Calculated results with some random noise added

Task: estimate the approximate DFT (r2SCAN) result for migration of the Fe interstitial in boron nitride (F-43m, no. 216) (zinc-blende, q=0, unpaired electrons: 2).
Answer: migration barrier for 3D percolation 0.88 eV

Q: What does approximate hybrid DFT (HSE06) give for a defect pair of B at the Al position and Sc at the Al position (B_Al–Sc_Al) in aluminium nitride?
A: The binding energy Eb (B_Al (q = 0) + Sc_Al (q = 0) + e⁻ → (B_Al–Sc_Al) (q = -1), positive = bound) is 0.41 eV.

Task: estimate the approximate hybrid DFT (HSE06) result for Lu on Hf's site next to Lu on Hf's site in monoclinic HfO2 (P21/c) (remark: the host may rearrange around Lu_Hf–Lu_Hf(+1); a lower state of Lu_Hf–Lu_Hf(+1) may be missing; the host may rearrange around Lu_Hf–Lu_Hf(0)).
Answer: ε(0/+1) − Ev 0.09 eV

Q: What does approximate hybrid DFT (HSE06) give for a defect pair of In on a lattice site and interstitial Ni (In_Si–Ni_i) in elemental silicon?
A: The binding energy Eb (In_Si (q = 0) + Ni_i (q = 0) → (In_Si–Ni_i) (q = 0), positive = bound) is 0.92 eV.

Task: estimate the approximate hybrid DFT (HSE06) result for a defect pair of interstitial H and interstitial H (H_i–H_i) in zircon-type ZrSiO4.
Answer: binding energy Eb (neutral pair from neutral constituents, positive = bound) 3.6 eV

Q: What does approximate hybrid DFT (HSE06) give for B on C's site next to a vacancy of Si in 4H-SiC (P63mc) (remark: B_C–v_Si(0) can rearrange into a lower defect; B_C–v_Si can rearrange into a lower defect)?
A: The ε(0/+3) − Ev is 0.2 eV.

Task: estimate the approximate hybrid DFT (HSE06) result for a defect pair of F at the O position and Ga at the Hf position (F_O–Ga_Hf) in hafnium zirconate (Pc, no. 7) (an ordered alloy) (remark: the host may rearrange around F_O–Ga_Hf(-2)).
Answer: ε(−2/0) − Ev 4.98 eV

Q: What does approximate hybrid DFT (HSE06) give for migration of the Co interstitial in disilicon dinitride oxide (Cmc21, no. 36) (orthorhombic, q=0, unpaired electrons: 1)?
A: The migration energy barrier along the [0 0 1] direction is 0.37 eV.

Task: estimate the approximate hybrid DFT (HSE06) result for Pt migration by the interstitial mechanism in ZrO2 (P21/c) (monoclinic, charge 0) (remark: The lowest form's or the saddle's largest moves, in the smaller cell and then in HSE06, add up to over 0.8 Å, so HSE06's value is less sure).
Answer: barrier to migration along the (1 0 0) plane 2.39 eV

Task: estimate the approximate hybrid DFT (HSE06) result for Zr at the Al position (Zr_Al) in α-aluminum(III) oxide.
Answer: ε(−1/0) − Ev 7.35 eV

Q: What does approximate DFT (r2SCAN) give for migration of the La interstitial in carbon (Fd-3m, no. 227) (diamond-cubic, q=+3) (remark: In r2SCAN, with 2 unpaired electrons, a form that isn't compact lies up to 1.6 eV below the one that the barrier counts from)?
A: The migration barrier for 3D percolation is 2.97 eV.

Q: What does approximate hybrid DFT (HSE06) give for F on O's site next to Sn on Zn's site in wurtzite ZnO (P63mc)?
A: The binding energy Eb (F_O (q = +1) + Sn_Zn (q = +2) → (F_O–Sn_Zn) (q = +3), positive = bound) is -0.94 eV.

Task: estimate the approximate hybrid DFT (HSE06) result for a defect pair of F at the O position and interstitial H (F_O–H_i) in magnesium monoxide.
Answer: binding energy Eb (F_O (q = +1) + H_i (q = -1) → (F_O–H_i) (q = 0), positive = bound) 1.67 eV

Q: What does approximate hybrid DFT (HSE06) give for a defect pair of a vacancy on the Si sublattice and interstitial O (V_Si–O_i) in beta-trisilicon tetranitride (remark: v_Si–O_i(-4) may not be converged; the host may rearrange around v_Si–O_i(-5); v_Si–O_i(-5) may not be converged; v_Si–O_i can rearrange into a lower defect)?
A: The ε(−5/−4) − Ev is 4.21 eV.

Q: What does approximate hybrid DFT (HSE06) give for interstitial H next to interstitial H in CaF2 (Fm-3m)?
A: The binding energy Eb (H_i (q = +1) + H_i (q = +1) → (H_i–H_i) (q = +2), positive = bound) is -0.34 eV.

Q: What does approximate hybrid DFT (HSE06) give for a defect pair of S at the N position and the N self-interstitial (S_N–N_i) in gallium mononitride (remark: S_N–N_i(+4) has rearranged away from the named sites; S_N–N_i(+4) may not be converged; the host may rearrange around S_N–N_i(+2))?
A: The ε(+2/+4) − Ev is 0.24 eV.